Properties predicted by machine learning for possibly hypothetical materials:

Within ML-r2SCAN+rVV10, a dilute Fe solute in yttrium (Y) (C2/m) is found to have an E_sol relative to the pure solute element of 1.10 eV.